- tetragonal Au₃Sr₂P₄ [P4̄m2]: ML-r²SCAN Debye temperature 246 K
- tetragonal CuRh₄Mg₅ [P4/mmm]: ML-r²SCAN Debye temperature 405 K
- Y10Al4GeSeS2 [I4/mmm]: ML-r²SCAN Debye temperature 345 K
- cubic BiAg₄Sr [F4̄3m]: ML-r²SCAN Debye temperature 188 K
- Rb2MgH4 [I4/mmm]: ML-r²SCAN Debye temperature 304 K
- orthorhombic NbCa₅N₄F₂ [Amm2]: ML-r²SCAN Debye temperature 426 K
- tetragonal ZnRh₆Mn [P4/mmm]: ML-r²SCAN Debye temperature 409 K
- tetragonal VTiLiSe₄ [P4̄m2]: ML-r²SCAN Debye temperature 258 K
- C2H12ClNNa2O8As2 [P21/m]: ML-r²SCAN+rVV10 Debye temperature 366 K
- tetragonal Fe₄YRh₅ [P4/mmm]: ML-r²SCAN Debye temperature 381 K
- triclinic W₄AgCa₆O₁₈ [P1]: ML-r²SCAN+U Debye temperature 394 K
- rhombohedral Ni₈Zn₂PBr [R3m]: ML-r²SCAN Debye temperature 344 K
- triclinic Pd₂GaZnVNb [P1̄]: ML-r²SCAN Debye temperature 333 K
- tetragonal Pa₂K₂O₅F₂ [I4/mmm]: ML-r²SCAN Debye temperature 308 K
- orthorhombic LuLiRb₂Sb₂ [Ibam]: ML-r²SCAN+rVV10 Debye temperature 158 K
- tetragonal AuPt₂Mg [P4/mmm]: ML-r²SCAN Debye temperature 269 K